compound	symmetry	functional	average phonon frequency [cm-1]
orthorhombic AgGaSe2O8	Cmmm, #65	ML-r²SCAN	376
triclinic TiCu2Ag2Se6	P-1, #2	ML-r2SCAN+rVV10	136
KNpMn2SeO3F7	P-1	ML-r2SCAN+U	261
monoclinic Ba3Sr3Sn4Bi2	P2_1, #4	ML-r2SCAN+rVV10	84
cubic V2Mn12P7	P-43m, #215	ML-r²SCAN	253
Ni2GeO3	Cc	ML-r²SCAN	318
Gd3AuO6	Pmm2	ML-r²SCAN	301
monoclinic V3Ni4As4	Pm, #6	ML-r²SCAN	199
monoclinic KHSeO4	P2_1/c, #14	ML-r²SCAN	547
Ca2Ni2GeSi	P4mm	ML-r²SCAN	184
tetragonal Fe8TeMo7O16	P-4m2, #115	ML-r2SCAN+U+rVV10	322
orthorhombic Ba3AlP3	Cmce, #64	ML-r2SCAN+rVV10	165
H3VO4	P21/c	ML-r2SCAN+rVV10	860
triclinic Li8Mn6Ni6Ge7O33	P-1, #2	ML-r2SCAN+U	394
Sr2NpO6	P63mc	ML-r²SCAN	293
Mg6Ti2GeO12	P1	ML-r²SCAN	401
rhombohedral Tl2O	R-3m, #166	ML-r2SCAN+rVV10	121
U	Pm-3n	ML-r²SCAN	97
monoclinic Cs2Ge2S5	C2/c, #15	ML-r2SCAN+rVV10	185
orthorhombic ZnSi2O5	Cmcm, #63	ML-r²SCAN	500
monoclinic La2(SiN2)S2	C2/m, #12	ML-r²SCAN	311
monoclinic As2O5	C2/c, #15	ML-r²SCAN	451
BaNb8Cs14	Pbam	ML-r²SCAN	75
monoclinic Yb2Sb3As3Se13	P2_1/c, #14	ML-r2SCAN+rVV10	124